# A fitted model's guesses for known or invented materials

compound; symmetry; theory; estimated direct-gap volume deformation potential aV [eV]
Y3AgSnS7; P63; ML-r2SCAN meta-GGA; -0.97